Surrogate-model predictions for possibly hypothetical materials (not first-principles results).

Within ML-r²SCAN+rVV10 with HSE06 band edges, the Bi4Se3(0001)/Sb2S3(100) contact (remark: this method failed a lab check) is found to have an electron Schottky barrier of 0.50 eV. Within ML-r²SCAN+rVV10 with HSE06 band edges, Fm-3m Cu(110) on Fddd SrN6(001) (remark: this method failed a lab check) is found to have an electron Schottky barrier of 1.81 eV. the BaPd(010)/AgGaS2(110) contact was studied in ML-r²SCAN+rVV10 with HSE06 band edges (remark: this method failed a lab check), where its electron Schottky barrier equals 0.57 eV. the ZrAl3(101)/rhombohedral Al2O3(01-12) contact was studied in ML-r²SCAN+rVV10 with HSE06 band edges (remark: this method failed a lab check), where its electron Schottky barrier equals 3.29 eV. Within ML-r²SCAN+rVV10 with HSE06 band edges, the PdSb2(111)/Ca2SiO4(100) contact (remark: this method failed a lab check) is found to have an electron Schottky barrier of 2.67 eV. Within ML-r²SCAN+rVV10 with HSE06 band edges, the Ru(10-10)/Co3O4(100) contact (remark: this method failed a lab check) is found to have an electron Schottky barrier of 1.48 eV. P63/mmc Pr(0001) on Fm-3m HfO2(111) was studied in ML-r²SCAN+rVV10 with HSE06 band edges (remark: this method failed a lab check; 4f levels left out), where its electron Schottky barrier equals 0.90 eV. Within ML-r²SCAN+rVV10 with HSE06 band edges, the ZrTe(10-10)/CdZnTe2(100) [zincblende (110)] contact (remark: this method failed a lab check) is found to have an electron Schottky barrier of 0.92 eV. Within ML-r²SCAN+rVV10 with HSE06 band edges, the MnAl(001)/AlGaN2(010) [wurtzite (10-10)] contact (remark: this method failed a lab check) is found to have an electron Schottky barrier of 1.90 eV. Within ML-r²SCAN+rVV10 with HSE06 band edges, the LuIr2(110)/CaI2(0001) contact (remark: this method failed a lab check) is found to have an electron Schottky barrier of 1.10 eV. Within ML-r²SCAN+rVV10 with HSE06 band edges, the Hf(0001)/hexagonal MoS2(0001) contact (remark: this method failed a lab check) is found to have an electron Schottky barrier of 0.67 eV. the hexagonal C(0001)/ZnF2(110) contact was studied in ML-r²SCAN+rVV10 with HSE06 band edges (remark: this method failed a lab check), where its electron Schottky barrier equals 0.54 eV.